Machine-learning estimates, not calculations

ML-estimated r²SCAN+rVV10 predicts that the NbO(100)/BaZnO₂(011̄2) interface (remark: this method failed a lab check: work of separation) has a W_sep of 2.2 J/m2.
ML-estimated r²SCAN+rVV10 gives the Nb₃B₂(111)/α-W(110) interface a W_sep of 5.4 J/m2.
ML-estimated r²SCAN+rVV10 predicts that Fm-3m Ag(111) on I4/mmm SrGa4(103) has a W_sep of 1.6 J/m2.
ML-estimated r²SCAN+rVV10 predicts that the CuAu(001)/MgF₂(100) interface (remark: this method failed a lab check: work of separation) has a W_sep of 0.5 J/m2.
ML-estimated r²SCAN+rVV10 gives the Tc(101̄0)/TiSi₂(010) (Fddd) interface a W_sep of 4.2 J/m2.
ML-estimated r²SCAN+rVV10 predicts that the Pd₄S(001)/BaSe(100) interface (remark: this method failed a lab check: work of separation) has a W_sep of 1.4 J/m2.
ML-estimated r²SCAN+rVV10 predicts that the PdHg(101)/K₂PtS₂(001) interface (remark: this method failed a lab check: work of separation) has a W_sep of 0.4 J/m2.
ML-estimated r²SCAN+rVV10 predicts that the LaRu₂(100)/NdPt₂(110) interface has a W_sep of 3.5 J/m2.
ML-estimated r²SCAN+rVV10 gives the SrO(110) (rock salt structure)–Sc(0001) interface (remark: this method failed a lab check: a work of adhesion's change between two substrates) a W_sep of 2.2 J/m2.
ML-estimated r²SCAN+rVV10 gives the SrNiF₆(101̄0)/SrS(100) interface a W_sep of 0.9 J/m2.
ML-estimated r²SCAN+rVV10 gives the Bi₃Se₄(0001)/HoTl(110) interface a W_sep of 1.8 J/m2.
ML-estimated r²SCAN+rVV10 predicts that F-43m AlP(100) on Cmc21 HfGeTe4(010) has a W_sep of 0.5 J/m2.
ML-estimated r²SCAN+rVV10 gives Fm-3m Na2O(110) on Fd-3m La2Hf2O7(110) a W_sep of 1.2 J/m2.
ML-estimated r²SCAN+rVV10 gives Cmcm TiSi2(010) on Pnma BaH2(001) (remark: this method failed a lab check: work of separation) a W_sep of 1.6 J/m2.
ML-estimated r²SCAN+rVV10 gives the cubic La(111)/Ti₃SiC₂(0001) interface a W_sep of 3.1 J/m2.
ML-estimated r²SCAN+rVV10 predicts that the YIr₂(111)/LaMg₃(111) interface has a W_sep of 3.8 J/m2.
ML-estimated r²SCAN+rVV10 predicts that the CaNb₂O₄(100)/ZnSnAs₂(100) interface has a W_sep of 1.5 J/m2.
ML-estimated r²SCAN+rVV10 predicts that the HfB₂(112̄0)/SrMg₂As₂(101̄1) interface (remark: this method failed a lab check: work of separation) has a W_sep of 1.5 J/m2.
ML-estimated r²SCAN+rVV10 predicts that Ag(001) on LiGaO2(010) (β-NaFeO2 structure) (remark: this method failed a lab check: a work of adhesion's change between two substrates) has a W_sep of 0.9 J/m2.
ML-estimated r²SCAN+rVV10 gives the YSi(010)/Ag₅SbS₄(010) interface (remark: this method failed a lab check: work of separation) a W_sep of 2.1 J/m2.
ML-estimated r²SCAN+rVV10 gives the monoclinic MoO₂(100)/ScCl₃(0001) interface (remark: this method failed a lab check: work of separation) a W_sep of 0.4 J/m2.
ML-estimated r²SCAN+rVV10 predicts that Fm-3m CaF2(110) on F-43m SiC(110) has a W_sep of 1.2 J/m2.
ML-estimated r²SCAN+rVV10 predicts that Fm-3m Th(111) on P63/mmc Nd(0001) has a W_sep of 2 J/m2.
ML-estimated r²SCAN+rVV10 predicts that the tetragonal YSi₂(001)/Bi₂TeO₅(100) interface (remark: this method failed a lab check: work of separation) has a W_sep of 0.8 J/m2.